Rough figures, taken from calculations and perturbed at random

The Ca$_{\mathrm{Ga}}$-C$_{\mathrm{O}}$ associate in monoclinic Ga$_2$O$_3$ was studied in approximate HSE06, where its binding energy (positive if they attract) (C_O(+1) + Ca_Ga(-1) → C_O–Ca_Ga(0)) equals 0.6 eV.
C on Al's site next to F on O's site in alpha-Al2O3 (space group R-3c) was studied in approximate HSE06 (remark: C_Al–F_O(-3) has rearranged away from the named sites; C_Al–F_O can rearrange into a lower defect; the host may rearrange around C_Al(-3)), where its binding energy (positive if they attract) (C_Al(-3) + F_O(0) → C_Al–F_O(-3)) equals 5.47 eV.
The W$_{\mathrm{Hf}}$-S$_{\mathrm{O}}$ associate in m-HfO$_2$ was studied in approximate HSE06 (remark: some electrons of S_O–W_Hf(-3) may be the host's own; some electrons of W_Hf(-3) may be the host's own; a level of S_O–W_Hf may be missing), where its binding energy (positive if they attract) (S_O(0) + W_Hf(-3) → S_O–W_Hf(-3)) equals 1.26 eV.
Within approximate HSE06, the P$_{\mathrm{C}}$-F$_{\mathrm{C}}$ associate in 4H-SiC (space group P6$_3$mc, hexagonal) (remark: F_C–P_C(+4) may not be converged) is found to have a binding energy (positive if they attract) (Fermi level at the valence band's top) of -1.1 eV.